Estimates for ideal, clean interfaces

Q: What does surrogate r²SCAN+rVV10 give for Nb<sub>2</sub>AlC(0001) on thallium bismuth sulfide (0001) (remark: this method failed a lab check: work of separation)?
A: The work of separation (WoS) is 1.07 J/m2.